Approximate values: calculated results with some random noise added.

Checked the approximate DFT (r2SCAN) lowest energy found relative to the nearest pair (charge +2, 3.65 Å apart) for the Cl_O–Ge_Ga pair in beta-Ga2O3 and got about -0.2 eV.
The entry for Al on Zn's site next to Cl on O's site in wurtzite ZnO (P63mc) records the approximate DFT (r2SCAN) lowest energy found relative to the nearest pair (charge +2, 3.23 Å apart) as about -0.46 eV.
Method: approximate DFT (r2SCAN); property: lowest energy found relative to the nearest pair (charge -4, 3.26 Å apart); structure: the C_O–Mg_Hf pair in ferroelectric orthorhombic HfO2; value: -0.07 eV.
For the Al_Ge–S_Ge pair in diamond-cubic Ge, approximate DFT (r2SCAN) gives the lowest energy found relative to the nearest pair (charge +1, 5.68 Å apart) as 0.6 eV.
This section concerns the Cu_Zn–V_O pair in zincite (ZnO), whose lowest energy found relative to the nearest pair (charge +1, 4.57 Å apart) in approximate DFT (r2SCAN) is about 0.9 eV.
In the case of the La_Hf–Zr_Hf pair in monoclinic HfO2 (P21/c), the lowest energy found relative to the nearest pair (charge -1, 4.54 Å apart) from approximate DFT (r2SCAN) is about 0.01 eV.
Evaluating the lowest energy found relative to the nearest pair (charge +1, 3.53 Å apart) for the S_O–Sn_Ga pair in beta-Ga2O3 with approximate DFT (r2SCAN) gives -0.3 eV.
In approximate DFT (r2SCAN), the lowest energy found relative to the nearest pair (charge +1, 3.85 Å apart) associated with the Al_Si–Se_Si pair in diamond cubic Si (Fd-3m) is 0.8 eV.
As for the F_O–Mg_Sc pair in cubic Sc2O3, the lowest energy found relative to the nearest pair (charge 0, 4.41 Å apart) with approximate DFT (r2SCAN) comes out at 0.1 eV.
